Nb5Ru6Ga in Immm by ML-DFT-r2SCAN → highest plasma frequency 4.07 eV
RbLaOS in R3m by ML-r2SCAN+rVV10 → zero point energy 32.8 meV/atom
Hf3Mn22Si7B3 in Amm2 by ML-DFT-r2SCAN → interband ε2 (0.75 eV) 45.8
Ge3MoN6 in P-6m2 by ML-DFT-r2SCAN → magnetic moment 0.000 μB/atom
Y4Sc8Fe4As3P9Pt12 in P3m1 by ML-DFT-r2SCAN → Debye temperature 326 K
Cu2PdGe in I-4m2 by ML-DFT-r2SCAN → reflectance (dip in reflectance) 47.6 %
Ti5CoSn3 in P63/mcm by ML-DFT-r2SCAN → Poisson ratio 0.257
RaSbAsO6 in P312 by ML-DFT-r2SCAN → vibrational free energy (50 K) 71.4 meV/atom